Formula  Symmetry  System  Theory  Remark  Result
amorphous Co82B11Nb7  -  -  ML-r²SCAN  a learned potential made the glass  formation energy per atom 0.07 eV/atom
glassy Fe48Co23P29  -  -  ML-r²SCAN  a learned potential made the glass  formation energy per atom -0.20 eV/atom
Sr8Bi3AsSe2  C2, No. 5  -  ML-HSEsol  -  formation enthalpy -1.44 eV/atom
N-terminated diamond(001)–NiSb interface  -  -  ML-r²SCAN  -  interface energy E_int 3.90 J m⁻²
Sc4TiZnCo6B2  P-6m2, No. 187  -  ML-GGA-PBEsol  -  formation enthalpy -0.47 eV/atom
KYAs2S7  C2, No. 5  -  ML-r2SCAN and HSE06  -  static dielectric constant 9.7
gamma-Bi2MoO6  -  vanadium dopant on a Mo site  an ML model of the study of a defect (r2SCAN, against HSE06's band edges)  further charges may be stable  defect formation energy E_f (EF at midgap, most favorable chemical potentials) 0.72 eV
calcium yttrium silver oxide CaY2Ag2O5  R3m, No. 160  -  ML-r²SCAN  -  estimated bandgap 2.63 eV
Ti16B31C  P-6m2  neutral C vacancy, C-rich  ML-r²SCAN  -  ΔEf 1.94 eV
CdCa(NH2)F3(111)  Cmc2_1, No. 36  -  ML-r²SCAN  -  surface energy 0.42 J m⁻²
YZrO2N  Pnma, No. 62  -  ML-r²SCAN  without LO-TO splitting  highest-frequency Γ mode without LO–TO splitting 759 1/cm
AsGaAl2(10-11)  P6_3/mmc, No. 194  -  ML-r²SCAN  -  WF 4.34 eV
Ca-Mg-Al compound CaMg14Al  Amm2, No. 38  neutral Ca monovacancy (VCa), Ca-rich chemical potentials  ML-r²SCAN  -  ΔEf 1.43 eV
magnesium zinc cobalt sulfide MgZn7Co16S32  P-43m, No. 215  -  ML-HSE06+D3  -  estimated bandgap 1.90 eV
V2As24O41  P222, No. 16  neutral vanadium monovacancy (v_V), V-rich chemical potentials  ML-r²SCAN  -  ΔEf 8.97 eV
potassium mercury chloride K2HgCl4  Fd-3m, No. 227  -  ML-r²SCAN  -  electronic contribution to the dielectric constant from r2SCAN 2.66
PdSe2O5  C2/c, No. 15  N dopant on an O site (NO)  ML-DD-RSH-CAM  further charges may be stable  charge-state transition level (0/-1) referenced to the VBM 2.73 eV
Cd(0001) on CaZrO3(001) (orthorhombic perovskite structure)  -  -  ML-r2SCAN+rVV10  this method failed a lab check  work of separation 0.62 J m⁻²
amorphous As24Ge10Sb53Se13  -  -  ML-r2SCAN+D3  a learned potential made the glass  formation energy per atom 0.01 eV/atom
Y3Sb2S  P-3m1, No. 164  -  ML-r2SCAN+rVV10  -  bulk modulus B 74 GPa
Ba2SiO4  I4/mmm  -  ML-r²SCAN  -  shear modulus μ 53 GPa
platinum phosphide Pt3P4  P1, No. 1  -  ML-PBEsol + spin-orbit coupling  -  room-temperature resistivity 33.0 micro-ohm cm
lithium tungsten phosphide Li6WP4  P6_3mc, No. 186  -  ML-r²SCAN  -  estimated bandgap 1.24 eV
Ca-Ni-Rh-Sn compound Ca2Ni3RhSn4  P-4m2, No. 115  -  ML-r²SCAN  -  Drude plasma energy ħΩ_p 4.31 eV
tin niobium oxide SnNbO4  Cm, No. 8  Al in an interstitial position (Al_i)  an ML model of the study of a defect (r2SCAN, against HSE06's band edges, with one trapped carrier's self-interaction removed)  further charges may be stable  defect formation energy E_f (EF at midgap, most favorable chemical potentials) 0.79 eV
gallium titanium bismuth phosphide Ga6Ti2BiP3  Cm, No. 8  -  ML-r²SCAN  -  formation enthalpy -0.41 eV/atom
plutonium fluoride Pu3F8  Pm-3m, No. 221  -  ML-r2SCAN+U+rVV10  -  Drude plasma energy ħΩ_p 0.50 eV
Rb2U3(HPO3)4(PO4)2  P1, No. 1  -  ML-r2SCAN+U  -  bulk modulus B 38.6 GPa
Na25Pu3Sb2O30  R-3, No. 148  -  ML-r2SCAN, quasi-harmonic to first order  -  average linear CTE at room temperature (r2SCAN) 21.8 ppm/K
Sc2ZrZn  P4/mmm  (110) surface  ML-r²SCAN  -  WF 3.63 eV
AlGaN2(10-10)–TiRe interface  -  -  ML-r2SCAN with HSE06 band edges  this method failed a lab check  n-type SBH 1.46 eV
Ge15Te79Se6 glass  -  -  ML-r2SCAN with HSE06's shift  a learned potential made the glass; this method failed a lab check  estimated optical band gap Eg from the Tauc plot 0.63 eV